Estimates, from a fitted model

# ML-estimated modulus of compression [GPa]; ML-estimated enthalpy of formation ΔH_f [eV per atom]
Ca3 O9 Te2 is 130 -2.30
Ba2CaTl2(SrO4)2 is 90 -2.38
O1 Sc3 Zn1 is 110 -1.54
Ag10BiC3S3O11 (P21/c) is 48 -0.71
Ba3 Sb4 Si2 (C2/c) is 34 -0.80
Sm₁.₉₆Bi₀.₀₄Pt₂O₇ is 210 -2.17
As4 Se3 is 20 -0.09
Mo6 S8 Sb1 is 90 -0.74
Ag8 Nd2 S13 Si1 Sn2 is 54 -0.75
Cs1 Se1 Zr2 is 45 -0.90
Ag2 F10 Hf1 Mn2 is 66 -2.84
Ni₀.₉₈Mg₀.₀₀₇₅Cd₀.₀₀₂₅Ca₀.₀₁CO₃ is 130 -1.50
F1 Pd1 (Fm3̄m) is 90 -0.96
Ca₅H₀.₀₂₅P₃O₁₂.₆₃F₀.₃₇ (P6₃/m) is 100 -3.31
Ca0.1Zn1.9V2O7 is 67 -2.20
GdCoO3 (Pnma) is 180 -2.59
NdMnAsO₀.₈₅F₀.₁₅ is 75 -2.06
Sr2PtO4 is 130 -2.21
B4 Ni1 is 230 -0.13
Ce0.51Nd0.49B6 is 180 -0.53
Be6Se6P2S3 is 48 -0.74
Ni1 O10 S3 is 37 -1.39
GdSc₀.₀₅Co₀.₉₅O₃ is 180 -2.64
B1 Nb1 Sc1 is 140 -0.58
NaEu(FeAs)4 (P4/mmm) is 56 -0.48
MgCoAs2O7 is 90 -1.81
Ag1 As1 F1 Fe1 is 79 -0.83
Tl2Cd3 is 40 0.00
Ba3 O6 Rh1 Tb1 (R3̄c) is 110 -2.80
Fe₀.₅₇Ge₀.₄₃ (Fm3̄m) is 130 -0.12
Sr1 Zr6 is 68 -0.01
Eu5 Sn3 is 35 -0.82